Output of a DFT surrogate for real and hypothetical materials

interface between Ag(001) and Mo-terminated A15-structured Mo3Si(001) by ML-r2SCAN+rVV10 (remark: this method failed a lab check) => reversible work per unit area to separate the interface into two free surfaces 2.5 J m-2
NbO(AsO4) (#85), H_{i} center by ML-DD-RSH-CAM (remark: further charges may be stable) => (-/0) level relative to the valence band maximum 5.4 eV